Surrogate-model predictions

According to estimated DFT-HSE06, Te on O's site next to W on Al's site in alpha-Al2O3 (R-3c) (remark: shallow levels aren't counted) has a charge-state transition level (-/2-) referenced to the VBM of 7.17 eV.
At the ML-DFT-HSE06 level, the Hf–Sn complex (Hf_Mo–Sn_Mo) in 2H-MoS₂ shows a complex binding energy (> 0 is attractive) for (Hf_Mo-Sn_Mo)²⁻ formed from Hf_Mo⁻ + Sn_Mo⁻ of 0 eV.
At the ML-predicted DFT-HSE06 level, the vacancy–Fe complex (Vac_Si–Feᵢ) in zircon (ZrSiO₄) shows a complex binding energy (> 0 is attractive) for (Vac_Si-Feᵢ)³⁺ formed from Vac_Si⁰ + Feᵢ³⁺ of 2.81 eV.
According to surrogate DFT-HSE06, the Ag–Sr complex (Ag_Zn–Sr_Zn) in wurtzite ZnO has a complex binding energy (> 0 is attractive) for (Ag_Zn-Sr_Zn)⁻ formed from Ag_Zn⁻ + Sr_Zn⁰ of 0.04 eV.
At the ML-DFT-HSE06 level, N on P's site next to interstitial Ni in zinc-blende InP (F-43m) shows a complex binding energy (> 0 is attractive) for (N_P-Niᵢ)⁺ formed from N_P⁰ + Niᵢ⁺ of 0.19 eV.
According to estimated DFT-HSE06, the F–Na complex (F_Si–Na_Si) in c-Si (remark: shallow levels aren't counted) has a charge-state transition level (0/-) referenced to the VBM of 0.97 eV.
At the surrogate DFT-HSE06 level, the Cl–Se complex (Cl_As–Se_As) in zinc-blende GaAs (F4̄3m) shows a complex binding energy (> 0 is attractive) for Fermi level in the middle of the gap of -0.35 eV.
According to ML-estimated DFT-HSE06, the F–Mo complex (F_O–Mo_La) in rhombohedral perovskite LaAlO₃ (remark: shallow levels aren't counted) has a charge-state transition level (3+/2+) under the CBM of 2.98 eV.
According to surrogate DFT-HSE06, the vacancy–Na complex (Vac_N–Naᵢ) in 2H-AlN has a complex binding energy (> 0 is attractive) for (Vac_N-Naᵢ)⁰ formed from Vac_N⁻ + Naᵢ⁺ of 2.04 eV.
At the estimated DFT-HSE06 level, the Al–Ni complex (Al_Ti–Niᵢ) in anatase (TiO₂) shows a complex binding energy (> 0 is attractive) for neutral defects of 2.96 eV.
At the surrogate DFT-HSE06 level, the W–Zr complex (W_Sn–Zr_Sn) in α-SnO (P4/nmm) (remark: shallow levels aren't counted) shows a charge-state transition level (+/0) referenced to the VBM of 0.52 eV.
At the ML-predicted DFT-HSE06 level, the Sn–Y complex (Sn_In–Y_In) in CuAu-I ordered In₀.₅Ga₀.₅As (chemically ordered alloy) shows a complex binding energy (> 0 is attractive) for neutral defects of -0.02 eV.
According to ML-DFT-r2SCAN, interstitial Mo (Moᵢ) diffusion in BeO (P6₃mc) (wurtzite, 3+ charge state) has a migration barrier of 2.29 eV.
At the surrogate DFT-HSE06 level, the C–Lu complex (C_O–Lu_Sc) in cubic Sc₂O₃ shows a complex binding energy (> 0 is attractive) for (C_O-Lu_Sc)⁰ formed from C_O⁰ + Lu_Sc⁰ of 0.08 eV.
According to ML-DFT-HSE06, Ag on In's site next to Hf on In's site in bixbyite In2O3 (Ia-3) has a complex binding energy (> 0 is attractive) for (Ag_In-Hf_In)⁰ formed from Ag_In⁻ + Hf_In⁺ of 0.63 eV.
At the surrogate DFT-HSE06 level, S on O's site next to Sb on Ge's site in rutile GeO2 (P42/mnm) shows a complex binding energy (> 0 is attractive) for (S_O-Sb_Ge)⁺ formed from S_O⁰ + Sb_Ge⁺ of -0.05 eV.